Throughout this document, values are a machine-learned model's estimates of what the named functional would produce, not calculations or measurements. Some random noise has been added.

Result for the C interstitial at an interface site in the V₃Si/Ge(001) stack (remark: an idealized interface), ML-r2SCAN level, bulk-to-interface segregation energy: about -3.1 eV.
The entry for the Li interstitial sitting between the Y₂Au film and the Si(110) surface (remark: an idealized interface) records the ML-r2SCAN interfacial segregation energy (energy at the preferred interface site, taking the semiconductor interior as zero) as -0.01 eV.
System: the Na interstitial at the boundary between Si(110) and a film of TaGe₂ (remark: an idealized interface); functional: ML-r2SCAN; interface segregation energy (lowest-energy interface site minus semiconductor bulk site): -1.51 eV.
The ML-r2SCAN data give the bulk-to-interface segregation energy for a substitutional C atom at the interface of Si(001) with an overlayer of Sn (remark: an idealized interface) as -0.3 eV.
Next is the Nb interstitial in the interfacial region of Mo (bcc)/SiGe(001) (remark: an idealized interface), where ML-r2SCAN puts the segregation energy (energy change on moving the dopant from inside the semiconductor to its most stable interface site) at -2.69 eV.
The ML-r2SCAN result for the energy of segregation (dopant at the optimal interface site minus dopant in the semiconductor) of In at a site normally held by Si at the buried interface of SrGe-covered Si(110) (remark: an idealized interface) is -1.07 eV.
In the case of the H_i defect placed at the Eu-on-Si(001) interface (remark: an idealized interface), the interface segregation energy (referenced to the dopant inside the semiconductor, negative if the best interface site attracts it) from ML-r2SCAN is about -4.8 eV.
Q: What is the ML-r2SCAN minimum segregation energy (interface minus semiconductor interior, at the most favourable site) for a single S interstitial at the interface between VIr₃ and SiGe(110) (remark: an idealized interface)? A: -2.20 eV.
Within ML-r2SCAN, the segregation energy (negative when the best interface site is more stable than a site inside the semiconductor) for an extra C atom between lattice sites sitting between the Pt film and the Ge(111) surface (remark: an idealized interface) comes to -1.72 eV.
Applied to the Au_i defect in the interfacial region of NbH₂ (relaxed from COD 9009022)/Si(110) (remark: an idealized interface), ML-r2SCAN gives the segregation energy (final minus initial energy as the dopant leaves the semiconductor interior for the best interface site) as -2.2 eV.
For the segregation energy (final minus initial energy as the dopant leaves the semiconductor interior for the best interface site) for one vanadium atom in an interstitial position at the plane of contact between IrGa (relaxed from COD 1523837) and Si(110) (remark: an idealized interface), the ML-r2SCAN value is about -1.25 eV.
The ML-r2SCAN data give the dopant segregation energy (positive if the dopant prefers the semiconductor interior to every interface site) for one Ag atom in an interstitial position at the interface of Ge(110) with an overlayer of Au (remark: an idealized interface) as -1.53 eV.
For the AuZn (relaxed from COD 1510322)/Si(110) interface with the Mg_Si substitutional defect (remark: an idealized interface), the segregation energy (energy change on moving the dopant from inside the semiconductor to its most stable interface site) at the ML-r2SCAN level of theory is about -2.7 eV.
For the interfacial segregation energy for Be occupying one Si site at the junction of CuTe and Si(001) (remark: an idealized interface), the ML-r2SCAN value is about -2.09 eV.
